Rough figures, taken from calculations and perturbed at random.

Within approximate HSE06, the metastable transition level above valence band (+6/+5) for C on O's site next to interstitial Cu in monoclinic HfO2 (P21/c) (remark: C_O–Cu_i(+5) may not be converged; a level of C_O–Cu_i may be missing) comes to 1.40 eV.
Method: approximate HSE06; property: metastable transition level above valence band (0/-1); structure: the In-vacancy pair (In_Cd–Vac_Cd) in zinc-blende CdTe (F-43m); value: about 0.7 eV.
With exchange and correlation described by approximate r²SCAN, the metastable transition level above valence band (+4/+3) for N incorporated on the O sublattice (N_O) in ZrSiO4 (I4_1/amd) (remark: the host may rearrange around N_O(+4)) is 0.64 eV.
This section concerns W incorporated on the Hf sublattice (W_Hf) in HfO2 (Pca2_1) (remark: some electrons of W_Hf(-4) may be the host's own), whose metastable transition level above valence band (-4/-5) in approximate r²SCAN is about 5.14 eV.
The short answer is that the approximate HSE06 metastable transition level above valence band (-1/-2) for the Ga-La pair (Ga_Hf–La_Hf) in ZrHfO4 (Pc, modeled as an ordered alloy) is 0.90 eV.
The approximate HSE06 value of the metastable transition level above valence band (+3/+2) for the Mg-N pair (Mg_Ti–N_O) in anatase TiO2 (I4_1/amd) is 2.0 eV.
System: N on O's site next to a vacancy of O in rutile GeO2 (P42/mnm); functional: approximate HSE06; metastable transition level above valence band (+3/+2): 0.15 eV.
The approximate HSE06 value of the metastable transition level above valence band (-2/-3) for the Ca-F pair (Ca_Zr–F_i) in m-ZrO2 (remark: Ca_Zr–F_i can rearrange into a lower defect) is about 1.6 eV.
The approximate HSE06 data give the metastable transition level above valence band (+2/+1) for the Hf-vacancy pair (Hf_Al–Vac_La) in rhombohedral perovskite AlLaO3 (remark: the host may rearrange around Hf_Al–v_La(+2); a lower state of Hf_Al–v_La(+2) may be missing) as about 0.57 eV.
Next is N on O's site next to Ta on Hf's site in HfO2 (Pca21) (remark: the host may rearrange around N_O–Ta_Hf(+6); N_O–Ta_Hf(+6) may not be converged), where approximate r²SCAN puts the metastable transition level above valence band (+6/+5) at 0.09 eV.
With approximate HSE06, the metastable transition level above valence band (+5/+4) for the C-Y pair (C_O–Y_Zr) in ZrHfO4 (Pc, modeled as an ordered alloy) (remark: C_O–Y_Zr(+5) has rearranged away from the named sites; C_O–Y_Zr(+5) may not be converged) is about 3.32 eV.
The predicted metastable transition level above valence band (+2/+1) for the F-F pair (F_O–F_O) in zircon-type ZrSiO4, using approximate r²SCAN, is about 4.5 eV.
Method: approximate r²SCAN; property: metastable transition level above valence band (+7/+6); structure: the S-Y pair (S_O–Y_Hf) in m-HfO2 (remark: S_O–Y_Hf(+7) may not be converged; a level of S_O–Y_Hf may be missing); value: 0.27 eV.
